* diamond(110)–Ti3Au interface: ML-r²SCAN with HSE06 band edges (remark: this method failed a lab check) electron barrier 4.3 eV
* CdCu2PbS3Se (Cm): ML-DFT-r2SCAN plasma frequency 0.7 eV
* R-3c Al2O3(01-12) on Fm-3m CaF2(110): ML-r²SCAN+rVV10 with HSE06 band edges valence offset (film less substrate) 2.6 eV
* Al5Ga5O16Zn (Pm): ML-r²SCAN+rVV10 hole mass 4 m_e
* amorphous MgAlOxNy (Mg:Al = 90:10, O:N = 81:19): ML-DFT-HSE06 (remark: a learned potential made the glass) estimated gap with tail states 3.2 eV
* O12Sr4TiZr3 (I4mm), pair of Sr_Ti and Ti_Sr antisite defects, charge: 0: ML-DFT-r2SCAN energy to exchange two nearby atoms 3.7 eV
* Sr9Mo7O24 (R-3), (10-11) surface: an ML model of the study of adsorption in HSE06+D4 (starting from r²SCAN's structures) adsorption energy of O by HSE06+D4 -0.9 eV
* Cl in the Ta matrix (T = 850 K): ML-DFT-r2SCAN free energy of segregation to grain boundaries -1.9 eV
* NbRh on diamond(111): ML-DFT-r2SCAN interface energy 3.3 J/m²
* hexagonal ZnO(10-10) with a cubic Sr3SnO(100) overlayer: ML-r²SCAN+rVV10 with HSE06 band edges (remark: this method failed a lab check) electron barrier -0.1 eV
* Ca0.5Ba0.5HfO3/Sr0.5Ba0.5ZrO3 interface grown on SrTiO3(001): an ML model of a dielectric-dependent hybrid+SOC (remark: this method failed a lab check) electron barrier from the first layer into the second -0.5 eV
* Al2BeMgN6Si2 (P21), temp. 300 K: ML-DFT-r2SCAN isotopically pure lattice thermal conductivity 65 W/(m K)
* Ca3Pt2Al (Fd-3m): ML-DFT-r2SCAN energy of formation -0.9 eV per atom
* Ag2Br8RbV (P2/m): ML-r²SCAN+rVV10 energy of formation -0.9 eV per atom
* ScIn3 on AlGaAs2(001): ML-r²SCAN with HSE06 band edges (remark: this method failed a lab check) electron barrier 0.6 eV
* hexagonal cerium(III) oxide: ML-DFT-HSE06 estimated band gap 2.9 eV